Machine-learning estimates for known or invented materials (not first-principles results)

We ran ML-r²SCAN on Pt8Cr2Mn24N3 (space group R-3) and found that its elastic modulus (E) is 195 GPa.
We ran ML-r2SCAN+rVV10 on Rb2TcCl6 (space group R-3) and found that its electron effective mass for density of states calculations is 5.3 m_0.
When GaSc4V5 (space group P4/mmm) is calculated with ML-r²SCAN, the Curie–Weiss temperature is -968 K.
We ran ML-r2SCAN+U on Sr3Mn2HfO9 (space group P63/mmc) and found that its single-crystal elastic constant C33 is 327 GPa.